Estimates for ideal, clean interfaces

{"compound": "film of orthorhombic AlO2H(100) on tetragonal boron arsenate (100)", "method": "estimated r2SCAN+rVV10", "work of separation W_sep [J/m^2]": 0.46}
{"compound": "Pm-3m YZn(110) on R-3m RbTmS2(10-14)", "method": "estimated r2SCAN+rVV10", "remark": "this method failed a lab check: work of separation", "work of separation W_sep [J/m^2]": 1.29}
{"compound": "film of cubic V3Sb(110) on hexagonal Ti3Se4(10-10)", "method": "estimated r2SCAN+rVV10", "work of separation W_sep [J/m^2]": 2.97}
{"compound": "copper(111) on top of barium oxide (110)", "method": "estimated r2SCAN+rVV10", "remark": "this method failed a lab check: a work of adhesion's change between two substrates", "work of separation W_sep [J/m^2]": 1.07}